Machine-learning estimates, not calculations

[ML-HSE06] monoclinic HfO2, Be_Hf-Ca_Hf complex: complex binding energy for total charge -1 = 1.77 eV
[estimated HSE06] rhombohedral LaAlO3, Sc atom occupying a La site paired with a V_O vacancy: fixed-charge binding energy for Sc_La(+1) + v_O(+2) → Sc_La–v_O(+3) = 0.17 eV
[ML-HSE06] α-Al2O3 (space group R-3c), Re occupying one Al site and a vacant Al site side by side (remark: shallow levels aren't counted): +2/+1 level relative to the VBM = 0.98 eV
[ML-r2SCAN] ZrO2, Fe_i [+4], monoclinic: migration barrier = 2.72 eV